Wherever a method is named below, the value is a machine-learned estimate of what it would give, not a calculation or measurement. Some random noise has been added.

Our ML-HSE06 estimate of the cumulative binding energy for a cluster of two As and two C substituted next to a vacancy in diamond cubic silicon (remark: all defects neutral) is about 4.7 eV.
In this work, the binding energy for neutral defects (positive if bound) for substitutional Ag adjacent to substitutional Zr in diamond cubic silicon at the ML-HSE06 level is 1.34 eV.
ML-HSE06 predicts the binding energy (positive if they attract) (between neutral defects) for an arsenic dopant on a germanium site adjacent to a cadmium dopant on a germanium site in zincblende Si0.5Ge0.5 (an ordered alloy) to be 1.7 eV.
The ML-HSE06 result for the Eb (isolated defects minus complex) for neutral defects of selenium on a lattice site complexed with an interstitial chlorine atom in diamond cubic Si (Fd3̄m) is about 1.5 eV.
At the ML-HSE06 level, the association energy (neutral defects, energy released on pairing) for P on Si's site next to interstitial Ni in zinc-blende SiGe (F-43m, an ordered alloy) is 0.3 eV.
Within the ML-HSE06 approximation, the E_bind for neutral defects (positive if bound) for the V_{Ge}–Hf_{Si} pair in zincblende SiGe (F-43m, alloy in an ordered configuration) takes the value 2.54 eV.
Next is the Cd-Sc pair (Cd_Ge–Sc_Ge) in zinc blende Si₀.₅Ge₀.₅ (chemically ordered alloy), where ML-HSE06 puts the complex binding energy (neutral defects, positive if bound) at about 0.6 eV.
With the ML-HSE06 functional, the binding energy (positive if they attract) (between neutral defects) for Ba on Ge's site next to interstitial vanadium in diamond-cubic Ge (Fd-3m) works out to 2.3 eV.
In the case of an extra Nb atom between lattice sites bound to a vacant site bordered by four Sb in substitutional positions in diamond-cubic Ge (Fd-3m), the sequential binding energy (energy with which the preformed neutral cluster holds one further neutral interstitial) from ML-HSE06 is 1.8 eV.
What does ML-HSE06 give for the binding energy of the complex for neutral pair from neutral constituents (energy cost of separating the pair) of the Sc_Si-Br_Ge associate in zinc-blende SiGe (F-43m, compositionally ordered alloy)? 2.75 eV.
In this work, the binding energy of the added interstitial for an interstitial Cr atom attached to a vacant site bordered by two Sn in substitutional positions in silicon (remark: all defects neutral) at the ML-HSE06 level is 2.1 eV.
Method: ML-HSE06; property: binding energy (positive if they attract) (between neutral defects); structure: a hafnium–nitrogen defect pair (HfGe–NGe) in diamond-cubic Ge (Fd-3m, no. 227); value: 2.8 eV.
What does ML-HSE06 give for the binding energy of the complex for neutral defects (positive = bound) of the iron interstitial complexed with a hafnium-for-silicon substitution in zinc-blende Si0.5Ge0.5 (chemically ordered alloy)? 0.63 eV.
Here the binding energy (positive if they attract) (between neutral defects) for Re on Si's site next to interstitial Cu in diamond cubic Si (Fd-3m) is given by ML-HSE06 as 1.8 eV.
For a system consisting of a single C interstitial trapped by a vacant site bordered by four B in substitutional positions in diamond-cubic Ge, the ML-HSE06 interstitial detachment energy (cost of moving the added interstitial far from the cluster, all species neutral) is 3.5 eV.
Based on ML-HSE06, the neutral-interstitial binding energy for an extra Au atom between lattice sites trapped by a single InV defect in elemental silicon (Si) is estimated at about 4.62 eV.
